Estimates for ideal, clean interfaces

formula & theory & remark & interface separation energy [J m-2] \\
\hline
Ti$_5$Si$_3$(0001)/HfSe$_2$(0001) junction & ML-estimated r2SCAN+rVV10 & this method failed a lab check: work of separation & 1.51 \\
Pm-3m CsBr(110) on Pbam Ca2SnO4(010) & ML-estimated r2SCAN+rVV10 & - & 0.88 \\